The numbers that follow are not calculations or measurements: all are machine-learned estimates of what the specified method would give. Some random noise has been added.

The ML-estimated r²SCAN+rVV10 data give the relaxed work of adhesion for the Bi(0001)/V-terminated VB₂(0001) (aluminium diboride type) interface after the addition of 5.7 Mn atoms per square nanometre (remark: this method has passed no lab check, and failed one on pairs that react) as about 2.25 J/m².
For the (Pt_{i} + Na_{i}) complex in hafnium silicate (I4_1/amd), ML-estimated DFT-HSE06 gives the E_bind for neutral pair from neutral constituents (> 0 is attractive) as about 1.3 eV.
Estimated binding energy Eb (neutral pair from neutral constituents, energy cost of separating the pair) for a Be_In-Cl_i pair in ZB InP (ML-estimated DFT-HSE06): 1.30 eV.
For the pair binding energy (neutral charge states, negative if unbound) of a complex of Re at a site normally held by Mo and the Cl-on-Se substitution at nearest-neighbour separation in single-layer MoSe₂, ML-estimated DFT-HSE06 yields 1.2 eV.
For Sn on the Si sublattice sitting between the VGe₂ (CrSi2 type) film and the SiGe(100) surface (remark: an idealized interface), we find the ML-estimated DFT-r2SCAN interface segregation energy to be about -0.4 eV.
Method: ML-estimated DFT-HSE06; property: E_bind (neutral defects, > 0 is attractive); structure: a nearest-neighbor C_i–Ga_Y pair in C-type yttrium oxide; value: 1.9 eV.
The ML-estimated DFT-r2SCAN data give the interfacial segregation energy (energy at the preferred interface site, taking the semiconductor interior as zero) for one Pd atom in an interstitial position at the interface of Si(100) with an overlayer of Ca (remark: an idealized interface) as -2.25 eV.
ML-estimated DFT-HSE06 predicts the complex binding energy (> 0 is attractive) for neutral defects for a vacancy–sodium defect pair (V_{In}–Na_{In}) in zinc-blende indium phosphide (F4̄3m, cubic) to be 1.0 eV.
With the ML-estimated r²SCAN+rVV10 functional, the work of separation (relaxed, with the impurity staying on whichever surface gives the lower energy) for an interface holding F at a coverage of 0.85 ML between Mg(0001) and W-terminated W₂B(001) (CuAl2 type) (remark: this method has passed no lab check, and failed one on pairs that react) works out to 2.2 J/m².
The ML-estimated DFT-r2SCAN functional places the interfacial work of separation (both surfaces relaxed, impurity retained by the one that binds it more strongly) for TiN(110) (rock salt type) covered first with Cl at a coverage of 0.33 ML and then with Cr(110) (remark: not checked against measurements) at about 0.7 J/m².
Evaluating the binding energy (positive if they attract) (between neutral defects) for a complex of interstitial B and a Fe substitutional on Si in β-silicon nitride (P6₃/m) with ML-estimated DFT-HSE06 gives about 6.7 eV.
Going by ML-estimated DFT-r2SCAN, the interfacial dopant segregation energy for the C interstitial at the Si(100) face beneath a layer of RhGe (remark: an idealized interface) should be -1.5 eV.
Question: For interstitial Al next to interstitial Cu in theta-Al2O3 (C2/m), what is the E_b (neutral pair from neutral constituents, positive if bound) in ML-estimated DFT-HSE06? Answer: -0.9 eV.
Q: What is the ML-estimated DFT-r2SCAN segregation energy (dopant energy at the best interface site minus that inside the semiconductor) for Te substituting for Ge at the buried interface of HfSi₂-covered Ge(100) (remark: an idealized interface)? A: -3.1 eV.
The complex binding energy (neutral defects, energy released on pairing) obtained with ML-estimated DFT-HSE06 for substitutional antimony on the carbon site next to cobalt in an interstitial position in 3C-silicon carbide (F$\bar{4}$3m) is 0.28 eV.
With ML-estimated DFT-HSE06, the association energy (neutral pair from neutral constituents, positive = bound) for F on Sb's site next to Mo on Ga's site in zinc-blende GaSb (F-43m) is 0.61 eV.
The ML-estimated DFT-HSE06 functional places the pair binding energy for neutral pair from neutral constituents (positive if bound) for a Cr_i-H_i pair in diamond-cubic germanium (Fd-3m) at 1.54 eV.
For Ag(001)/Ta₂B(101) (CuAl2 type) with 9.2 atoms of Cl per square nanometre between film and substrate (remark: not checked against measurements), the ML-estimated DFT-r2SCAN relaxed work of separation is 0.3 J/m².
